Rough figures, taken from calculations and perturbed at random

m-ZrO2, Y substituting for Zr paired with Y in place of one Zr atom
functional: approximate HSE06
remark: the host may rearrange around Y_Zr–Y_Zr(+1)
E(+1/0) − E_VBM: 0.63 eV

HfO2 [Pca21], Si on Hf's site next to a vacancy of O
functional: approximate HSE06
complex binding energy for total charge -2: 0.66 eV

θ-Al2O3, nearest-neighbour pair of the Al vacancy and an interstitial H atom
functional: approximate HSE06
binding energy (positive if they attract) (v_Al(0) + H_i(+1) → v_Al–H_i(+1)): 0.92 eV

zinc-blende ZnS, Na_Zn-V_Zn complex
functional: approximate HSE06
remark: the host may rearrange around Na_Zn–v_Zn(0); Na_Zn–v_Zn can rearrange into a lower defect
binding energy of the neutral pair: 1.07 eV

Ir [Fm-3m], Ag migration by the vacancy mechanism, fcc, on Ir's site, paired with a vacancy of Ir
functional: approximate r2SCAN
migration energy (in all three dimensions): 3.01 eV

c-Si, nearest-neighbour configuration of C occupying one Si site and the Si monovacancy
functional: approximate HSE06
defect-pair binding energy for C_Si(0) + v_Si(-1) → C_Si–v_Si(-1): 0.37 eV

2H-AlN, beryllium substituting for aluminum paired with a missing nitrogen atom
functional: approximate HSE06
(+1/0) level measured from the valence band maximum: 1.83 eV

β-Ga2O3, nearest-neighbor pair of interstitial Ga and a S_O substitution
functional: approximate HSE06
binding energy of the neutral pair: -0.08 eV

α-quartz SiO2, complex of substitutional As on the Si sublattice and P on the Si site
functional: approximate HSE06
remark: the host may rearrange around As_Si–P_Si(0); the host may rearrange around As_Si–P_Si(-2)
0/-2 level, VBM-referenced: 6.97 eV

HfZrO4 [Pc], N at a site normally held by O next to the N_O substitutional defect, an ordered alloy
functional: approximate HSE06
remark: N_O–N_O(+4) may not be converged
thermodynamic +4/+3 level above the valence band: 1.42 eV

zinc-blende InP, P_In-Sn_In pair
functional: approximate HSE06
binding energy (positive if they attract) (between neutral defects): 0.39 eV

wurtzite GaN, interstitial gallium beside arsenic replacing a nitrogen atom
functional: approximate HSE06
energy of the +3/+1 transition below the conduction band bottom: 1.32 eV

rhombohedral LaAlO3, nearest-neighbor pair of the O vacancy and Sr replacing a La atom
functional: approximate HSE06
position of the 0/-1 level above the VBM: 4.45 eV

tetragonal SrTiO3, H_i interstitial beside substitutional Al on the Ti sublattice
functional: approximate HSE06
remark: sensitive to the host's soft mode; the perfect host can distort, which the reference lacks
binding energy of the neutral pair: 3.11 eV

BN [F-43m], one Be atom in place of a host B atom directly beside a single B vacancy
functional: approximate HSE06
remark: Be_B–v_B(-3) may not be converged; Be_B–v_B can rearrange into a lower defect
-2/-3 level, VBM-referenced: 3.52 eV

4H-SiC [P63mc], Ga on Si's site next to a vacancy of C
functional: approximate HSE06
0/-1 transition level relative to the CBM (downward): 0.35 eV

bixbyite In2O3, Si_In-Zn_In pair
functional: approximate HSE06
energy gain upon Si_In(+1) + Zn_In(0) → Si_In–Zn_In(+1): 0.51 eV

Si2N2O [Cmc21], substitutional B on the Si site and substitutional N on the O site side by side
functional: approximate HSE06
binding energy of the pair in charge state -2: -1.63 eV

wurtzite ZnO [P63mc], Ag on Zn's site next to a vacancy of O
functional: approximate HSE06
binding energy of the neutral pair: 1.96 eV

InGaZnO4 [P2/m], nearest-neighbor pair of an O interstitial and a H_i interstitial, an ordered alloy
functional: approximate HSE06
complex binding energy with E_F at the valence band's top: 0.07 eV

beta-Si3N4 [P63/m], complex of Al occupying one Si site and C substituting for N at nearest-neighbour separation
functional: approximate HSE06
ε(-1/-2) above the valence band maximum: 3.01 eV